Estimated by a model fitted to DFT

monoclinic ZrO2 (space group P21/c), nearest-neighbor pair of Y on the Zr site and Mg replacing a Zr atom by ML-estimated HSE06 => complex binding energy with E_F at mid-gap -0.25 eV
polar orthorhombic HfO2, As on Hf's site next to P on Hf's site by estimated HSE06 => energy lowering upon pairing, As_Hf(-3) + P_Hf(-1) → As_Hf–P_Hf(-4) 0.64 eV
zinc-blende GaSb, Cr_i interstitial beside In in place of one Ga atom by ML-HSE06 => binding energy of the pair in charge state +1 0.1 eV
wurtzite GaN, complex of one O atom in an interstitial position and the B_Ga substitutional defect at nearest-neighbour separation by surrogate HSE06 (remark: shallow levels aren't counted) => +1/0 charge-state transition energy above the VBM 0.62 eV
SiC (space group F-43m), oxygen migration by the interstitial mechanism, 3C, charge +2 by ML-predicted r2SCAN => migration enthalpy 3.56 eV
theta-Al2O3, nearest-neighbor pair of the Al vacancy and Ba on the Al site by estimated HSE06 => complex binding energy, Ba_Al(-1) + v_Al(-1) → Ba_Al–v_Al(-2) 1.65 eV
wurtzite AlN, In on Al's site next to O on N's site by ML-HSE06 (remark: shallow levels aren't counted) => +1/-1 level below the conduction band minimum 0.99 eV
InGaZnO4 (space group P2/m), single Y atom replacing In and substitutional Mg on the Zn site side by side, an ordered alloy by estimated HSE06 (remark: shallow levels aren't counted) => ε(+1/0) − E_V 0.03 eV